Crystal & Space group & Case & Method & Formation enthalpy [eV] \\
\hline
Ca-Cu-Cd compound Ca₅Cu₂Cd & I4/mcm & neutral calcium vacancy defect (Vac_Ca), Ca-rich conditions & ML-DFT-r2SCAN & 1.22 \\